At the ML-HSE06 with spin–orbit coupling level, InAlP (In fraction 0.9375)/In0.1875Ga0.8125As0.875P0.125, (001) orientation, at the in-plane lattice constant of InP (remark: this method failed a lab check) shows a hole barrier from the first layer into the second of -0.5 eV.

According to an ML model of a learned potential, amorphous Bi83Mg17 oxide has a density of 5.5 g/cm³.

According to ML-r2SCAN+rVV10 with HSE06 band edges, CoGe2(110)/ferroelectric orthorhombic ZrO2(110) (remark: this method failed a lab check) has an electron barrier of 1.8 eV.

According to ML-r²SCAN, a Ca2ZrO4(111) slab (Pbam) has an adsorption energy of NH3 by r2SCAN of -1.0 eV.

At the ML-r2SCAN+rVV10 level, LiF(100) on Ca4As2O(001) (remark: this method failed a lab check) shows a work of separation of 0.4 J/m².

At the ML-r2SCAN+rVV10 level, R-3 La4Ti3O12(01-12) on P21/m ZrTe3(001) (remark: this method failed a lab check) shows a work of separation of 0.4 J/m².

At the ML-r2SCAN+rVV10 level, amorphous In44Sn39Te17 oxide (remark: a learned potential made the glass) shows a formation energy of -1.7 eV/atom.

According to ML-r2SCAN+rVV10, BaS(100) on V3B4(001) (remark: this method failed a lab check) has a work of separation of 1.4 J/m².

At the ML model of a learned potential level, Te62Sb38 glass shows a density of 6.1 g/cm³.

At the ML-r2SCAN+rVV10 level, BaSr2Po3 (P-3m1) shows a shear modulus of 19 GPa.

According to ML-r2SCAN with HSE06 band edges, TiRh3 on BAs(001) (remark: this method failed a lab check) has an electron barrier of 1.3 eV.

According to ML-r²SCAN, Sc2Al4V2GaPd3 (P4/mmm) has a formation energy of -0.7 eV per atom.